Surrogate-model predictions

Within ML-predicted r2SCAN+rVV10, the trigonal CaZn2As2 (0001)/cubic PbS (111) interface is found to have a W_sep of 0.64 J m-2.

Within ML-predicted r2SCAN+rVV10, the tetragonal WB (112)/hexagonal LaGa2 (10-12) interface is found to have a W_sep of 2.66 J m-2.

the monoclinic Zn2V2O7 (110)/monoclinic LaNbO4 (22-1) interface was studied in ML-predicted r2SCAN+rVV10, where its W_sep equals 1.65 J m-2.

Within ML-predicted r2SCAN+rVV10, the tetragonal CoPt (101)/hexagonal TaB2 (10-12) interface is found to have a W_sep of 3.59 J m-2.

Pm-3m LuMg(110) on Fm-3m SnF3(110) was studied in ML-predicted r2SCAN+rVV10 (remark: this method failed a lab check: work of separation), where its W_sep equals 3.48 J m-2.

Within ML-predicted r2SCAN+rVV10, the hexagonal Ti3Al (20-21)/cubic BaZrO3 (110) interface (remark: this method failed a lab check: work of separation) is found to have a W_sep of 2.11 J m-2.

Within ML-predicted r2SCAN+rVV10, the hexagonal Pd2Ge (11-21)/orthorhombic SnWO4 (010) interface (remark: this method failed a lab check: work of separation) is found to have a W_sep of 0.97 J m-2.

the orthorhombic Bi2Al4O9 (100)/orthorhombic SrSnO3 (001) interface was studied in ML-predicted r2SCAN+rVV10, where its W_sep equals 0.76 J m-2.

the orthorhombic W2C (101)/trigonal Ge2Sb2Te5 (0001) interface was studied in ML-predicted r2SCAN+rVV10 (remark: this method failed a lab check: work of separation), where its W_sep equals 2.27 J m-2.

Within ML-predicted r2SCAN+rVV10, the orthorhombic NiGe (101)/rhombohedral RbYS2 (0001) interface (remark: this method failed a lab check: work of separation) is found to have a W_sep of 0.37 J m-2.

Within ML-predicted r2SCAN+rVV10, the cubic Nb (100)/cubic ZrRh3 (111) interface is found to have a W_sep of 4.44 J m-2.

the cubic PdCu3 (100)/orthorhombic HfSi2 (010) interface was studied in ML-predicted r2SCAN+rVV10, where its W_sep equals 4.39 J m-2.

the rhombohedral B6P (10-11)/cubic PtAs2 (110) interface was studied in ML-predicted r2SCAN+rVV10, where its W_sep equals 3.7 J m-2.

Within ML-predicted r2SCAN+rVV10, Fm-3m Ir(110) on Cmcm ZrSi2(010) is found to have a W_sep of 6.06 J m-2.

Within ML-predicted r2SCAN+rVV10, the rhombohedral CsICl2 (11-20)/tetragonal LaOF (101) interface is found to have a W_sep of 0.33 J m-2.

the hexagonal Sc5Si3 (10-10)/hexagonal RhTe (10-10) interface was studied in ML-predicted r2SCAN+rVV10, where its W_sep equals 2.48 J m-2.